Within ML-r²SCAN, cobalt nickel arsenide (CoNi$_3$As$_2$) [Ibam] is found to have an elastic modulus (E) of 130 GPa.
Y6BiSr2Te3 [C2/m] was studied in ML-r2SCAN+rVV10, where its elastic modulus (E) equals 72 GPa.